Surrogate-model predictions

P63/mmc Pr(0001) on Fm-3m LaSb(100)
functional: ML-estimated r²SCAN+rVV10
ideal work of separation (W_sep): 1.51 J/m²

orthorhombic WP2 (021)/cubic MgPd (111) stack
functional: ML-estimated r²SCAN+rVV10
ideal work of separation (W_sep): 2.35 J/m²

cubic Nb (100)/tetragonal NbTe4 (110) stack
functional: ML-estimated r²SCAN+rVV10
ideal work of separation (W_sep): 2.63 J/m²

hexagonal Na3P (0001)/cubic MgO (100) stack
functional: ML-estimated r²SCAN+rVV10
ideal work of separation (W_sep): 0.39 J/m²

Fm-3m Rb2TeCl6(111) on P-3m1 CaCd2P2(0001)
functional: ML-estimated r²SCAN+rVV10
ideal work of separation (W_sep): 0.44 J/m²

Zn (0001) deposited on ReB2 (11−20)
functional: ML-estimated r²SCAN+rVV10
remark: this method has passed no lab check, and failed one on pairs that react
separation work: 2.83 J/m²

cubic HoTl (100)/rhombohedral GeSb2Te4 (0001) stack
functional: ML-estimated r²SCAN+rVV10
remark: this method failed a lab check: work of separation
ideal work of separation (W_sep): 2.17 J/m²

orthorhombic PdGe (011)/tetragonal WSi2 (101) stack
functional: ML-estimated r²SCAN+rVV10
ideal work of separation (W_sep): 2.2 J/m²

hexagonal Hf5Ge3 (0001)/hexagonal MnSb (10-11) stack
functional: ML-estimated r²SCAN+rVV10
ideal work of separation (W_sep): 2.78 J/m²

tetragonal Zr5Te4 (110)/tetragonal Hf3Ge2 (111) stack
functional: ML-estimated r²SCAN+rVV10
ideal work of separation (W_sep): 1.97 J/m²

hexagonal Tm (0001)/hexagonal MoP (10-10) stack
functional: ML-estimated r²SCAN+rVV10
ideal work of separation (W_sep): 4.03 J/m²

P63/mmc V2GaC(0001) on Cmc21 Cs2Se3(010)
functional: ML-estimated r²SCAN+rVV10
remark: this method failed a lab check: work of separation
ideal work of separation (W_sep): 1.91 J/m²

hexagonal HfB2 (0001)/monoclinic MoO2 (010) stack
functional: ML-estimated r²SCAN+rVV10
ideal work of separation (W_sep): 4.07 J/m²

F-43m InSb(110) on Pm-3m RbCaF3(110)
functional: ML-estimated r²SCAN+rVV10
ideal work of separation (W_sep): 0.67 J/m²

orthorhombic CoB (110)/orthorhombic SrNbO3 (010) stack
functional: ML-estimated r²SCAN+rVV10
ideal work of separation (W_sep): 2.82 J/m²

Pna21 BiInO3(100) on F-43m BAs(110)
functional: ML-estimated r²SCAN+rVV10
ideal work of separation (W_sep): 1.83 J/m²